Values estimated by a neural network for materials that may not exist (not calculations)

ML-r2SCAN+rVV10 run on orthorhombic OsP2(101) deposited on orthorhombic PbZrO3(100) (remark: this method failed a lab check) finished: work of separation W_sep = 0.98 J/m²
ML-r2SCAN+rVV10 run on cubic YPt2(100) deposited on orthorhombic GeAsSe(001) (remark: this method failed a lab check) finished: work of separation W_sep = 1.83 J/m²
ML-r2SCAN+rVV10 run on tetragonal AlInAs2(100) [zincblende (110)] deposited on rhombohedral CdCN2(01-12), coincidence cell 2 (remark: this method failed a lab check) finished: work of separation W_sep = 0.85 J/m²
ML-r2SCAN+rVV10 run on rhombohedral CaPdF6(01-12) deposited on cubic InAs(110) (remark: this method failed a lab check) finished: work of separation W_sep = 1.10 J/m²
ML-r2SCAN+rVV10 run on Im-3m Nb(100) on Cmcm CaSO4(010) (remark: this method failed a lab check) finished: work of separation W_sep = 0.64 J/m²
ML-r2SCAN+rVV10 run on trigonal La2O2S(0001) deposited on cubic LiI(100) (remark: this method failed a lab check) finished: work of separation W_sep = 0.54 J/m²
ML-r2SCAN+rVV10 run on tetragonal AgGaSe2(101) deposited on monoclinic HfS3(001) (remark: this method failed a lab check) finished: work of separation W_sep = 0.20 J/m²
ML-r2SCAN+rVV10 run on cubic NiAl(110) deposited on hexagonal BeO(10-10) (remark: this method failed a lab check) finished: work of separation W_sep = 0.77 J/m²